Within an ML model of a dielectric-dependent hybrid + spin-orbit coupling, a β-(AlxGa1−x)2O3 (x = 0.125)/β-Ga2O3 heterostructure grown on β-Al1.5Ga0.5O3(−201) (remark: this method failed a lab check) is found to have a valence band offset (β-Al0.25Ga1.75O3 relative to β-Ga2O3) of 0.0 eV.

Within ML-r²SCAN with hybrid band edges, Si0.7Y0.3O1.59N0.18/GaN (remark: a learned potential made the glass; this method failed a lab check) is found to have an electron tunneling barrier of 3.1 eV.

Within ML-r²SCAN+rVV10, an ordered HgSb0.5As0.5(001) slab [Pca2_1] is found to have a work function Φ of 4.4 eV.

an AlOsRe(110) slab [I4mm] was studied in ML-r²SCAN+D4, where its E_surf equals 2.8 J m-2.

Within ML-r2SCAN meta-GGA, PdSn11Nb10Ho3 [C2/m] is found to have a K_0 of 126 GPa.

P63/mcm Zr5Ge3(10-10) on Pbcm PbO(100) was studied in ML-r²SCAN+rVV10 with HSE06 band edges (remark: this method failed a lab check), where its Φ_Bn equals 0.2 eV.

VInF5 [Immm] was studied in ML-r²SCAN+U, where its conduction-band effective mass equals 0.6 m_0.

Within ML-HSE06 hybrid DFT, ScAsTe3 [P2_1/m] is found to have an ε_inf of 14.

Cu incorporated on the Si sublattice (Cu_Si) in SrSiO3 [P-1] (at the allowed chemical potentials that minimize its formation energy) was studied in ML-r²SCAN with HSE06 band edges (remark: further charges may be stable), where its energy of defect formation with the Fermi level at the gap centre equals 1.6 eV.

an In0.3125Ga0.6875As0.125Sb0.875/AlP1−xSbx (x = 0.625) heterostructure grown on InP(001) was studied in ML-HSE06 + spin-orbit coupling (remark: this method failed a lab check), where its conduction band offset (AlP0.375Sb0.625 relative to In0.3125Ga0.6875As0.125Sb0.875) equals 0.1 eV.

Within ML-r²SCAN+rVV10 with HSE06 band edges, YGe(010) [Cmcm] deposited on Sc2Se3(001) [Fddd] (remark: this method failed a lab check) is found to have a Φ_Bn of 0.2 eV.

Ti3GeO8 [C2] was studied in ML-r²SCAN, quasi-harmonic to first order, where its mean linear thermal expansion coefficient at 300 K from r2SCAN equals 6 10⁻⁶/K.